Rough figures, taken from calculations and perturbed at random

Within approximate HSE06 hybrid DFT, a substitutional Ga impurity at the Al site adjacent to a substitutional Zn impurity at the Al site in sapphire (aluminum(III) oxide) is found to have an E_b (neutral pair from neutral constituents, energy cost of separating the pair) of -0.16 eV. Within approximate HSE06 hybrid DFT, a substitutional Zr impurity at the Hf site adjacent to a vacant O site in polar orthorhombic hafnium(IV) oxide (Pca2₁) is found to have an E_b (neutral pair from neutral constituents, energy cost of separating the pair) of -0.3 eV.